Machine-learning estimates, not calculations

1. LiZnP (110) [F-43m] with a RuSi (110) [P213] overlayer: surrogate r²SCAN+rVV10 work of interfacial separation 1.58 J m-2
2. P63mc CdSe(10-10) on Pnma SrCaSi(001): surrogate r²SCAN+rVV10 work of interfacial separation 1.23 J m-2
3. YScO3 (110) [Pnma] with a SrPd5 (0001) [P6/mmm] overlayer: surrogate r²SCAN+rVV10 (remark: this method failed a lab check: work of separation) work of interfacial separation 1.56 J m-2
4. Si2N2O (110) [Cmc21] with a BAs (110) [F-43m] overlayer: surrogate r²SCAN+rVV10 work of interfacial separation 1.76 J m-2